Surrogate-model predictions

According to ML-predicted r2SCAN+rVV10, P-3m1 SrZn<sub>2</sub>As<sub>2</sub>(0001)/F-43m ZnTe(111)B has a work of separation of 0.8 J/m².
At the ML-predicted r2SCAN+rVV10 level, P-3m1 Co2AlSi2(0001) on P63/mmc BaAgP(0001) (remark: this method failed a lab check: work of separation) shows a work of separation of 0.9 J/m².
At the ML-predicted r2SCAN+rVV10 level, Ibam V<sub>6</sub>Si<sub>5</sub>(011)/Pm-3m ScRh<sub>3</sub>(110) shows a work of separation of 4.7 J/m².
At the ML-predicted r2SCAN+rVV10 level, C2/c Cu<sub>6</sub>Sn<sub>5</sub>(001)/Pm-3m KHgF<sub>3</sub>(110) (remark: this method failed a lab check: work of separation) shows a work of separation of 1.5 J/m².
At the ML-predicted r2SCAN+rVV10 level, Pm-3m NbRh3(110) on Fm-3m Ir(111) shows a work of separation of 4.9 J/m².
At the ML-predicted r2SCAN+rVV10 level, Fm-3m Ag(111)/Pm-3m BaMoO<sub>3</sub>(111) shows a work of separation of 2.1 J/m².
At the ML-predicted r2SCAN+rVV10 level, the Ca(001)/MgO(001) interface (remark: this method failed a lab check: a work of adhesion's change between two substrates) shows a work of separation of 0.3 J/m².
At the ML-predicted r2SCAN+rVV10 level, the CuZn(110)/baddeleyite-type ZrO<sub>2</sub>(−111) interface (remark: this method failed a lab check: a work of adhesion's change between two substrates) shows a work of separation of 0.8 J/m².
At the ML-predicted r2SCAN+rVV10 level, I4/mcm Co2B(110) on Fm-3m Pt(100) shows a work of separation of 4.7 J/m².
At the ML-predicted r2SCAN+rVV10 level, the CuPd(110)/Al<sub>2</sub>SiO<sub>5</sub>(101) interface (remark: this method failed a lab check: a work of adhesion's change between two substrates) shows a work of separation of 0.8 J/m².
According to ML-predicted r2SCAN+rVV10, Fm-3m ZrO<sub>2</sub>(110)/P-6m2 InSe(0001) has a work of separation of 0.5 J/m².
According to ML-predicted r2SCAN+rVV10, the V(110)/WB(110) interface (remark: this method has passed no lab check, and failed one on pairs that react) has a work of separation of 5.3 J/m².
At the ML-predicted r2SCAN+rVV10 level, P63/mmc Ti2AlC(0001) on C2/m CuAl(10-1) shows a work of separation of 3.6 J/m².
According to ML-predicted r2SCAN+rVV10, Fm-3m DyH<sub>2</sub>(111)/P6<sub>3</sub>mc ZnS(0001)A (remark: this method failed a lab check: work of separation) has a work of separation of 1.2 J/m².
At the ML-predicted r2SCAN+rVV10 level, Pmc2<sub>1</sub> AlGaN<sub>2</sub>(010) [wurtzite (10-10)]/P6<sub>3</sub>/mmc K<sub>3</sub>Bi(0001) shows a work of separation of 1.1 J/m².
At the ML-predicted r2SCAN+rVV10 level, Fd-3m TiW(100) [bcc (100)]/Im-3m Ir<sub>3</sub>Ge<sub>7</sub>(110) shows a work of separation of 3.8 J/m².
According to ML-predicted r2SCAN+rVV10, I4/mcm Ir<sub>3</sub>Si(110)/Pm-3m Fe<sub>4</sub>N(100) has a work of separation of 6.9 J/m².
At the ML-predicted r2SCAN+rVV10 level, Pm-3m TbMg(111)/Pm-3m LaZn(110) shows a work of separation of 1.9 J/m².
According to ML-predicted r2SCAN+rVV10, Pm-3m TiRe(110)/Fm-3m ThN(111) has a work of separation of 3.8 J/m².
At the ML-predicted r2SCAN+rVV10 level, Nb(110) on WB(110) (α-MoB structure) (remark: this method has passed no lab check, and failed one on pairs that react) shows a work of separation of 4.8 J/m².
At the ML-predicted r2SCAN+rVV10 level, the Rh(001)/HfC(110) interface (remark: this method has passed no lab check, and failed one on pairs that react) shows a work of separation of 5.4 J/m².
At the ML-predicted r2SCAN+rVV10 level, the Pd(111)/ZrC(110) interface (remark: this method has passed no lab check, and failed one on pairs that react) shows a work of separation of 4.5 J/m².
According to ML-predicted r2SCAN+rVV10, Pmn2<sub>1</sub> Cu<sub>3</sub>PSe<sub>4</sub>(010)/Fd-3m C(110) has a work of separation of 1.9 J/m².
According to ML-predicted r2SCAN+rVV10, Fm-3m HfN(100) on P4/mmm MnPt(001) has a work of separation of 2.8 J/m².